Task: estimate the ML-r2SCAN with HSE06's shift result for amorphous Mo85Ba15 oxide (remark: a learned potential made the glass; this method failed a lab check).
Answer: estimated Tauc optical gap 4.05 eV